Machine-learning estimates, not calculations

We ran estimated HSE06 on Ag on Hf's site next to Sn on Hf's site in monoclinic HfO2 (remark: shallow levels aren't counted) and found that its 0/-1 charge-state transition energy above the VBM is 0.88 eV.